Compound & Method & Remark & Gate threshold voltage shift [V] \\
\hline
stack with a mixed oxide of scandium (75%) and cesium (25%) between amorphous SiO2 and amorphous HfO2 & ML-r²SCAN & a learned potential made the glass; this method failed a lab check; the HfO2 is largely crystalline & -0.625 \\
stack with a mixed oxide of promethium (75%) and dysprosium (25%) between amorphous SiO2 and amorphous HfO2 & ML-r²SCAN & a learned potential made the glass; this method failed a lab check; the HfO2 is largely crystalline & -0.515 \\
stack with a mixed oxide of titanium (75%) and gallium (25%) between amorphous SiO2 and amorphous HfO2 & ML-r²SCAN & a learned potential made the glass; this method failed a lab check; the HfO2 is largely crystalline & -0.010 \\
stack with a mixed oxide of tungsten (75%) and scandium (25%) between amorphous SiO2 and amorphous HfO2 & ML-r²SCAN & a learned potential made the glass; this method failed a lab check; the HfO2 is largely crystalline & -0.156 \\
stack with a mixed oxide of terbium (75%) and indium (25%) between amorphous SiO2 and amorphous HfO2 & ML-r²SCAN & a learned potential made the glass; this method failed a lab check; the HfO2 is largely crystalline & -0.342 \\
amorphous SiO2/HfO2 with an oxide layer of 50% Ba and 50% In, at 3.6×10¹⁴ cations/cm² & ML-r²SCAN & a learned potential made the glass; this method failed a lab check; the HfO2 is largely crystalline & -0.909 \\
amorphous SiO2/HfO2 gate stack with 10.9×10¹⁴ cations/cm² in its 50% Be–50% Mg oxide dipole layer & ML-r²SCAN & a learned potential made the glass; this method failed a lab check; the HfO2 is largely crystalline & -0.148 \\
amorphous SiO2/HfO2 with an oxide layer of 75% B and 25% Ho & ML-r²SCAN & a learned potential made the glass; this method failed a lab check; the HfO2 is largely crystalline & -0.215 \\
stack with a mixed oxide of dysprosium (75%) and gadolinium (25%) between amorphous SiO2 and amorphous HfO2 & ML-r²SCAN & a learned potential made the glass; this method failed a lab check; the HfO2 is largely crystalline & -0.401 \\
stack with a mixed oxide of dysprosium (50%) and molybdenum (50%) between amorphous SiO2 and amorphous HfO2 & ML-r²SCAN & a learned potential made the glass; this method failed a lab check; the HfO2 is largely crystalline & -0.237 \\
stack with a mixed oxide of yttrium (75%) and neodymium (25%) between amorphous SiO2 and amorphous HfO2 & ML-r²SCAN & a learned potential made the glass; this method failed a lab check; the HfO2 is largely crystalline & -0.447 \\
stack with a mixed oxide of lutetium (75%) and neodymium (25%) between amorphous SiO2 and amorphous HfO2 & ML-r²SCAN & a learned potential made the glass; this method failed a lab check; the HfO2 is largely crystalline & -0.326 \\
stack with a mixed oxide of lutetium (50%) and titanium (50%) between amorphous SiO2 and amorphous HfO2 & ML-r²SCAN & a learned potential made the glass; this method failed a lab check; the HfO2 is largely crystalline & -0.091 \\
stack with a mixed oxide of actinium (50%) and indium (50%) between amorphous SiO2 and amorphous HfO2 & ML-r²SCAN & a learned potential made the glass; this method failed a lab check; the HfO2 is largely crystalline & -0.459 \\
stack with a mixed oxide of cerium (50%) and strontium (50%) between amorphous SiO2 and amorphous HfO2 & ML-r²SCAN & a learned potential made the glass; this method failed a lab check; the HfO2 is largely crystalline & -0.732 \\
stack with a mixed oxide of cesium (75%) and strontium (25%) between amorphous SiO2 and amorphous HfO2 & ML-r²SCAN & a learned potential made the glass; this method failed a lab check; the HfO2 is largely crystalline & -2.056 \\
stack with a mixed oxide of silver (50%) and niobium (50%) between amorphous SiO2 and amorphous HfO2 & ML-r²SCAN & a learned potential made the glass; this method failed a lab check; the HfO2 is largely crystalline & -0.636 \\
amorphous SiO2/HfO2 with an oxide layer of Ac & ML-r²SCAN & a learned potential made the glass; this method failed a lab check; the HfO2 is largely crystalline & -0.599 \\
amorphous SiO2/HfO2 with an oxide layer of 75% Ge and 25% Ga & ML-r²SCAN & a learned potential made the glass; this method failed a lab check; the HfO2 is largely crystalline & -0.006 \\
amorphous SiO2/HfO2 with an oxide layer of 75% Pr and 25% W & ML-r²SCAN & a learned potential made the glass; this method failed a lab check; the HfO2 is largely crystalline & -0.459 \\
amorphous SiO2/HfO2 with an oxide layer of 50% Ac and 50% Ti & ML-r²SCAN & a learned potential made the glass; this method failed a lab check; the HfO2 is largely crystalline & -0.376 \\
amorphous SiO2/HfO2 with an oxide layer of 75% Cs and 25% Nb & ML-r²SCAN & a learned potential made the glass; this method failed a lab check; the HfO2 is largely crystalline & -1.732 \\
TlO_x-inserted amorphous SiO2/HfO2 at a cation dose of 10.9×10¹⁴ cm⁻² & ML-r²SCAN & a learned potential made the glass; this method failed a lab check; the HfO2 is largely crystalline & -1.157 \\
stack with a mixed oxide of vanadium (75%) and tellurium (25%) between amorphous SiO2 and amorphous HfO2 & ML-r²SCAN & a learned potential made the glass; this method failed a lab check; the HfO2 is largely crystalline & -0.474 \\
stack with a mixed oxide of boron (75%) and polonium (25%) between amorphous SiO2 and amorphous HfO2 & ML-r²SCAN & a learned potential made the glass; this method failed a lab check; the HfO2 is largely crystalline & -0.756 \\
amorphous SiO2/HfO2 with an oxide layer of 50% Ge and 50% Dy & ML-r²SCAN & a learned potential made the glass; this method failed a lab check; the HfO2 is largely crystalline & -0.198 \\
TbO_x-inserted amorphous SiO2/HfO2 at a cation dose of 10.9×10¹⁴ cm⁻² & ML-r²SCAN & a learned potential made the glass; this method failed a lab check; the HfO2 is largely crystalline & -0.410 \\
stack with a mixed oxide of boron (50%) and titanium (50%) between amorphous SiO2 and amorphous HfO2 & ML-r²SCAN & a learned potential made the glass; this method failed a lab check; the HfO2 is largely crystalline & -0.112 \\
amorphous SiO2/HfO2 with an oxide layer of 50% Be and 50% Ce, at 3.6×10¹⁴ cations/cm² & ML-r²SCAN & a learned potential made the glass; this method failed a lab check; the HfO2 is largely crystalline & -0.318 \\
stack with a mixed oxide of sodium (75%) and europium (25%) between amorphous SiO2 and amorphous HfO2 & ML-r²SCAN & a learned potential made the glass; this method failed a lab check; the HfO2 is largely crystalline & -1.346 \\
stack with a mixed oxide of niobium (75%) and technetium (25%) between amorphous SiO2 and amorphous HfO2 & ML-r²SCAN & a learned potential made the glass; this method failed a lab check; the HfO2 is largely crystalline & -0.294 \\
amorphous SiO2/HfO2 with an oxide layer of 75% Na and 25% Te & ML-r²SCAN & a learned potential made the glass; this method failed a lab check; the HfO2 is largely crystalline & -1.372 \\